# A fitted model's guesses for materials that may not exist

According to ML-HSE06, MgBeSi3O8 [R-3m] has a volumetric mass density of 2.8 g/cc.
At the ML-r²SCAN level, YInSn [Cmcm] shows a C_abs/V of a small sphere in water (700–1350 nm) of 4.6 μm²/μm³.
According to ML-r2SCAN+rVV10, La5Te2 [C2/c] has an estimated band gap with SOC of 0.0 eV.
At the ML-r²SCAN level, NbPd6Zn [P4/mmm] shows a Young's modulus of 199 GPa.
At the ML-r2SCAN shifted to the HSE06 gap + spin-orbit coupling level, C10H8CoN14 [C2/c] shows an estimated onset–gap separation (E_onset − E_gap) of 0.15 eV.
At the ML-r2SCAN + spin-orbit coupling level, Cs2NaYBr6 [Fm-3m] shows a conduction band spin-splitting energy of 0 meV.
According to ML-HSE06, a F_O center in Y3ScO6 [R-3] (remark: further charges may be stable) has a (0/+) thermodynamic transition level below the conduction band edge of 0.9 eV.
According to ML-r²SCAN, LuSc6Ta5TeS [P4/mmm] has a hyperbolic bandwidth of 0.00 eV.
According to ML-r²SCAN, Y5Sn2Tc [I4/mcm] has a lateral contraction ratio ν of 0.30.
According to ML-r²SCAN, CaB2O4 [Pbcn] (at 300 K) has a 50% quantile of the κL-weighted phonon frequency distribution of 164 cm^-1.
At the ML-r²SCAN level, LaCa3B4 [Pmm2] shows a single-crystal elastic constant C11 of 116 GPa.
At the ML-r²SCAN level, BiHf4S8 [R-3m] shows a wavelength of the reflectance dip of 666 nm.
According to ML-r²SCAN, SnGe2O4 [P42/mbc] has a maximum phonon gap of 10 cm^-1.
According to ML-r2SCAN+rVV10, LiBa2BS4 [P21/m] (at 300 K) has a κL of 1.2 W/m-K.
At the ML-r²SCAN level, Ag2SbIrF8 [P-1] shows a SOC-corrected cohesive energy of 3.5 eV/atom.
According to ML-r2SCAN and r2SCAN+rVV10, Mg2Ga2Se6S [Pm] has an ε_ion of 3.7.
At the ML-HSE06 level, interstitial H in CdIn4As4S [R3m] (remark: further charges may be stable) shows a (0/+) thermodynamic transition level below the conduction band edge of 0.0 eV.
At the ML-r²SCAN level, RbLaPoTe [I4/mcm] shows a volumetric mass density of 5.5 g/cc.
According to ML-r2SCAN + spin-orbit coupling, V9O21(PO4) [I-4] has a magnitude of the valence-band spin splitting of 0.0 meV.
At the ML-r²SCAN level, NaYVWO6 [P21] (calculated at 300 K) shows a volumetric heat capacity at constant volume of 2.8 MJ/(m³ K).
According to ML-r2SCAN+U, HMnPO4 [Cmcm] has an E(lowest non-FM order) − E(FM) of -8 meV per magnetic atom.
At the ML-r2SCAN+rVV10 level, Si0.5Sc0.43Al0.07O1.75 glass (remark: a learned potential made the glass) shows an average bond length of 1.89 Å.
According to ML-r²SCAN, Tb3Li11 [Immm] has a phonon free energy Fph(50 K) of 38 meV/atom.
According to ML-r2SCAN and r2SCAN+rVV10, Sc4Bi2S9 [Pnma] has a highest infrared-active longitudinal optical mode frequency of 397 cm^-1.